Rough figures, taken from calculations and perturbed at random

| Formula | Case | Theory | Remark | Result |
|---|---|---|---|---|
| SiC | diffusing P interstitials with charge +3, 4H | approximate r2SCAN | - | long-range migration barrier (within the (0 0 1) plane) 1.67 eV |
| monoclinic HfO2 | nearest-neighbour configuration of substitutional C on the O site and S at a site normally held by O | approximate HSE06 | C_O–S_O(+6) may not be converged; C_O–S_O(+4) may not be converged; a level of C_O–S_O may be missing | thermodynamic charge transition level (+6/+4) from the valence band 2.23 eV |